Machine-learning estimates, not calculations

## P63/mmc GaSe(0001)/Cccm SrGa2Te4(010) interface
ML-predicted r²SCAN+rVV10 results
separation work: 0.3 J m⁻²

## P63/mmc Nb4AlC3(0001)/I41/amd TiO2(112) interface
ML-predicted r²SCAN+rVV10 results
remark: this method failed a lab check: work of separation
separation work: 2.2 J m⁻²

## P4/mmm NbIr(100)/Fd-3m MgAl2O4(100) interface
ML-predicted r²SCAN+rVV10 results
remark: this method failed a lab check: work of separation
separation work: 2.6 J m⁻²

## Au(001) on LiF(110) (rock salt structure)
ML-predicted r²SCAN+rVV10 results
remark: this method failed a lab check: a work of adhesion's change between two substrates
ideal work of separation (W_sep): 0.5 J m⁻²

## P4/mmm CoPt(001)/Pnma SrRuO3(010) interface
ML-predicted r²SCAN+rVV10 results
separation work: 3.4 J m⁻²

## C2/m CuAl(11-2)/Fm-3m TbTe(100) interface
ML-predicted r²SCAN+rVV10 results
separation work: 1.3 J m⁻²

## Fm-3m LaS(100)/Fm-3m Rb2Se(111) interface
ML-predicted r²SCAN+rVV10 results
remark: this method failed a lab check: work of separation
separation work: 0.3 J m⁻²

## P63/mmc NiSb(10-10) on Pnma IrSi(101)
ML-predicted r²SCAN+rVV10 results
separation work: 1.6 J m⁻²

## P63/mmc AlTi4N3(0001)/Pm-3m YbHg(110) interface
ML-predicted r²SCAN+rVV10 results
separation work: 2.9 J m⁻²

## P42/mnm TiO2(101)/P-3m1 MgO2H2(0001) interface
ML-predicted r²SCAN+rVV10 results
separation work: 0.5 J m⁻²

## Fm-3m HfN(100)/Fm-3m Al(100) interface
ML-predicted r²SCAN+rVV10 results
separation work: 1.9 J m⁻²

## Cmcm Hf3AlN(001)/P-4m2 AlGaAs2(001) [zincblende (100)] interface
ML-predicted r²SCAN+rVV10 results
remark: this method failed a lab check: work of separation
separation work: 2.3 J m⁻²

## Pnma Co2Si(001)/P3121 GaPO4(10-10) interface
ML-predicted r²SCAN+rVV10 results
remark: this method failed a lab check: work of separation
separation work: 1 J m⁻²

## I4/mmm Cs2HgO2(001)/Fm-3m HfO2(111) interface
ML-predicted r²SCAN+rVV10 results
separation work: 0.3 J m⁻²

## Pm-3n V3Sn(110)/Pmmn Cu3Al(100) interface
ML-predicted r²SCAN+rVV10 results
separation work: 4 J m⁻²

## Fe(110) on RuO2(110) (rutile structure)
ML-predicted r²SCAN+rVV10 results
remark: this method has passed no lab check, and failed one on pairs that react
ideal work of separation (W_sep): 3.6 J m⁻²